Rough figures, taken from calculations and perturbed at random

With approximate HSE06, we obtain for one Al atom in place of a host Hf atom adjacent to N at a site normally held by O in monoclinic HfO2 (remark: the host may rearrange around N_O(+3)) a charge-conserving binding energy for Al_Hf(-1) + N_O(+3) → Al_Hf–N_O(+2) of 3.13 eV.